| Compound | Symmetry | Case | Method | Remark | Result |
|---|---|---|---|---|---|
| Ge2S6Sn | C2/c, #15 | Sn_Ge defect, under the most favorable growth conditions for the defect | ML-r²SCAN+rVV10 with HSE06 band edges | further charges may be stable | formation energy with Fermi level in mid gap 0.2 eV |
| Br4F2K2Pd | C2/m, #12 | Ba_K defect, under the most favorable growth conditions for the defect | ML-r²SCAN with HSE06 band edges | further charges may be stable | formation energy with Fermi level in mid gap 0.1 eV |
| ZrS3 | P21/m | O on S's site, in the growth that favours it most | ML-r²SCAN+rVV10 with HSE06 band edges | further charges may be stable | formation energy with Fermi level in mid gap 1.2 eV |
| GeNb2O6 | C2/c, #15 | Ti_Nb defect | an ML model of the study of a defect (r²SCAN, against HSE06's band edges) | further charges may be stable | defect's formation energy in mid-gap, under the growth that favours it 0.1 eV |
| hexagonal InO3Y | P63cm, #185 | Mg_Y defect, under the most favorable growth conditions for the defect | ML-r²SCAN with HSE06 band edges | further charges may be stable | formation energy with Fermi level in mid gap 2.0 eV |
| GaLiS2 | I-42d, #122 | Mg_Ga defect, under the most favorable growth conditions for the defect | ML-r²SCAN with HSE06 band edges | further charges may be stable | formation energy with Fermi level in mid gap 0.2 eV |
| Ag2AlBSe4 | I-4, #82 | In_i defect, under the most favorable growth conditions for the defect | ML-r²SCAN with HSE06 band edges | further charges may be stable | formation energy with Fermi level in mid gap 3.7 eV |
| TlInTe2 | I4/mcm | Tl on Te's site, in the growth that favours it most | ML-r²SCAN with HSE06 band edges | further charges may be stable | formation energy with Fermi level in mid gap 1.1 eV |
| As2Ga4O3S6 | P21, #4 | Br_O defect, under the most favorable growth conditions for the defect | ML-r²SCAN+rVV10 with HSE06 band edges | further charges may be stable | formation energy with Fermi level in mid gap 1.6 eV |
| X1 phase O5SiY2 | - | Cl_i defect, under the most favorable growth conditions for the defect | ML-r²SCAN with HSE06 band edges | further charges may be stable | formation energy with Fermi level in mid gap 2.7 eV |
| AcAgO3 | Pnma, #62 | O_i defect, under the most favorable growth conditions for the defect | ML-r²SCAN with HSE06 band edges | further charges may be stable | formation energy with Fermi level in mid gap 1.7 eV |
| BeTe4Zn3 | I-42m, #121 | Te_Zn defect, under the most favorable growth conditions for the defect | ML-r²SCAN+rVV10 with HSE06 band edges | further charges may be stable | formation energy with Fermi level in mid gap 1.9 eV |
| Ba3S8Sr3Zn2 | Pmm2, #25 | Zn_Sr defect, under the most favorable growth conditions for the defect | ML-r²SCAN with HSE06 band edges | further charges may be stable | formation energy with Fermi level in mid gap 1.2 eV |
| Li2Mg2O12S3 | Pbcn, #60 | Cu_Mg defect, under the most favorable growth conditions for the defect | ML-r²SCAN with HSE06 band edges | further charges may be stable | formation energy with Fermi level in mid gap 0.4 eV |
| Ba2O6ScTa | Fm-3m, #225 | W_Ta defect, under the most favorable growth conditions for the defect | ML-r²SCAN with HSE06 band edges | further charges may be stable | formation energy with Fermi level in mid gap -0.8 eV |
| Mo4O16Rb4Th | C2/c, #15 | Nb_Mo defect, under the most favorable growth conditions for the defect | ML-r²SCAN with HSE06 band edges | further charges may be stable | formation energy with Fermi level in mid gap 1.8 eV |